Properties predicted by machine learning for known or invented materials (not simulated directly)

We ran ML-r2SCAN+rVV10 on C₁₀H₁₂Cl₂UN₄O₂ [P1̄] and found that its separation of the two highest valence bands in the VBM spin channel is 0.03 eV.
When C₈H₄FeN₂O₄ [Pnma] is calculated with ML-r2SCAN+rVV10, the separation of the two highest valence bands in the VBM spin channel is 0.00 eV.
We ran ML-r²SCAN on LiPaReO₅ [C2/c] and found that its separation of the two highest valence bands in the VBM spin channel is 0.09 eV.
We ran ML-r²SCAN on Rb₄CrO₅ [I4] and found that its separation of the two highest valence bands in the VBM spin channel is 0.05 eV.
When MnWFeO₆ [P2₁2₁2] is calculated with ML-r2SCAN+U, the separation of the two highest valence bands in the VBM spin channel is 0.01 eV.
When K2YPuSe4 [P-1] is calculated with ML-r2SCAN+rVV10, the separation of the two highest valence bands in the VBM spin channel is 0.12 eV.
When Gd₄Ta₂CrNi₄O₁₆ [C2/c] is calculated with ML-r2SCAN+U, the separation of the two highest valence bands in the VBM spin channel is 0.12 eV.
When CsNiH₃ [Pm3̄m] is calculated with ML-r²SCAN, the separation of the two highest valence bands in the VBM spin channel is 0.03 eV.
We ran ML-r²SCAN on Sr₅CaYbMg₂H₂₆Ru₄ [P3] and found that its separation of the two highest valence bands in the VBM spin channel is 0.01 eV.
We ran ML-r2SCAN+U+rVV10 on KTlFe2Br8 [P-1] and found that its separation of the two highest valence bands in the VBM spin channel is 0.01 eV.
We ran ML-r²SCAN on Ba₂CrFeS₂₁ [R3c] and found that its separation of the two highest valence bands in the VBM spin channel is 0.01 eV.
When Co₃Al₃Sb₂O₁₆ [P1] is calculated with ML-r2SCAN+U, the separation of the two highest valence bands in the VBM spin channel is 0.06 eV.